melt-quenched amorphous Sc0.41Al0.37La0.12Si0.1Ox by ML-HSE (remark: a learned potential made the glass) → predicted gap with tail states 5.39 eV
melt-quenched amorphous silicon aluminum oxynitride (Si0.79Al0.21O1.599N0.198) by ML-HSE (remark: a learned potential made the glass) → predicted gap with tail states 5.25 eV
melt-quenched amorphous silicon aluminum titanium oxynitride (Si0.65Al0.25Ti0.1O1.557N0.212) by ML-HSE (remark: a learned potential made the glass) → predicted gap with tail states 3.68 eV
amorphous In12Se88 by ML-HSE (remark: a learned potential made the glass) → predicted gap without tail states 1.83 eV
amorphous Si51Y39Ti10 oxynitride with 23% N by ML-HSE (remark: a learned potential made the glass) → predicted gap with tail states 3.66 eV
melt-quenched amorphous Ga–Sb–Te–Se (19 at.% Ga, 10 at.% Sb, 47 at.% Te and 24 at.% Se) by ML-r2SCAN+D3 (remark: a learned potential made the glass) → predicted gap without tail states 1.09 eV
melt-quenched amorphous Ge–Si–Se–S (28 at.% Ge, 14 at.% Si, 23 at.% Se and 35 at.% S) by ML-HSE (remark: a learned potential made the glass) → predicted gap without tail states 2.50 eV
melt-quenched amorphous aluminum silicon lanthanum oxynitride (Al0.55Si0.38La0.07O0.935N0.503) by ML-r²SCAN (remark: a learned potential made the glass) → predicted gap with tail states 3.19 eV
amorphous Ti50La30Si15Ta5 oxide by ML-r²SCAN (remark: a learned potential made the glass) → predicted gap with tail states 3.29 eV
melt-quenched amorphous Ge–Sb–S (23 at.% Ge, 23 at.% Sb and 54 at.% S) by ML-r2SCAN+D3 (remark: a learned potential made the glass) → predicted gap without tail states 1.71 eV
melt-quenched amorphous Si–As–Se–S (31 at.% Si, 19 at.% As, 19 at.% Se and 31 at.% S) by ML-r2SCAN+D3 (remark: a learned potential made the glass) → predicted gap without tail states 2.23 eV
amorphous Si89La11 oxynitride with 19% N by ML-HSE (remark: a learned potential made the glass) → predicted gap with tail states 4.71 eV